These calculated values have been blurred a little, so none is exact

crystal & case & method & remark & result \\
\hline
wurtzite GaN & F at an interstitial site with one Li atom in place of a host Ga atom as its nearest neighbour & approximate HSE06 & Li_Ga–F_i(0) can rearrange into a lower defect; Li_Ga–F_i can rearrange into a lower defect; F_i can rearrange into a lower defect & binding energy for all-neutral constituents 2.41 eV \\
Si-I & Cu_i interstitial beside a Zn atom occupying a Si site & approximate HSE06 & - & binding energy with the Fermi level at mid-gap 1.27 eV \\
In0.5Ga0.5As, with In and Ga in alternate (001) planes (the real alloy is mostly random) & complex of substitutional C on the As sublattice and Si on the Ga site & approximate HSE06 & C_As–Si_Ga(0) can rearrange into a lower defect & pair binding energy at total charge 0 0.55 eV \\
cubic BAs & Si on As's site next to interstitial H & approximate HSE06 & - & binding energy (positive if they attract) (between neutral defects) 2.56 eV \\